Note: every value here is a machine-learned estimate of the named method's result; none was calculated or measured. Some random noise has been added.

Entry for one Ta atom in place of a host Ge atom and the H-on-Ge substitution on neighbouring sites in SiGe, ordered as zinc blende (the real alloy is random): ML-estimated HSE06 association energy (energy released on pairing, with all species neutral) = 2.2 eV.
Next is Ge occupying one Si site adjacent to the Mn interstitial in Si, where ML-estimated HSE06 puts the neutral-pair binding energy at 0.1 eV.
ML-estimated HSE06 pairing energy (isolated neutral defects minus neutral pair, positive if bound) for a complex of Al on the Ge sublattice and one Sc atom in an interstitial position at nearest-neighbour separation in SiGe: 1.7 eV.
For the defect-pair binding energy for a single Ge atom replacing Si and Re on a host lattice site side by side in Si (Fd-3m) (remark: all defects neutral), the ML-estimated HSE06 value is 0.2 eV.
Applied to the Zn2MgV complex in Ge (Fd-3m) (remark: all defects neutral), ML-estimated HSE06 gives the total binding energy as 3.38 eV.
